# Values estimated by a neural network for possibly hypothetical materials (not simulated directly)

With ML-HSE, we obtain for a H_i center in BaTe (Fm-3m) (remark: further charges may be stable) an E(0/+) - E_VBM of 1.28 eV.